# A fitted model's guesses for known or invented materials

ML-r2SCAN gives amorphous SiO2/HfO2 with an oxide layer of Be, at 3.6×10¹⁴ cations/cm² (remark: a learned potential made the glass; this method failed a lab check; the HfO2 is largely crystalline) a threshold shift of 0.054 V. ML-r2SCAN+rVV10 gives Ge(110) with a CaGeN2(001) overlayer, coincidence cell 4 (remark: this method failed a lab check) a work of separation of 2.02 J/m². ML-r2SCAN predicts that Cs3BaZrSbTe3 in P21/c (remark: without LO-TO splitting) has a top optical phonon of 222 cm-1. ML-HSE06 gives CsCdFe3S6 in No. 4 an estimated band gap of 2.36 eV. ML-r2SCAN predicts that the (101) surface of SrGa2Si2 in I4/mmm has a surface energy of 0.68 J/m2. ML-r2SCAN+rVV10 with HSE06 band edges predicts that interstitial H in As2S3 in P-1 (remark: further charges may be stable) has a transition level above valence band (0/-1) of 1.53 eV. ML-r2SCAN+rVV10 gives the interface between Tl(0001) and LaOBr(001) (matlockite type) (remark: this method failed a lab check) a work of separation of 0.26 J/m². ML-r2SCAN gives Gd3BiO6 in No. 148 an estimated band gap of 2.98 eV.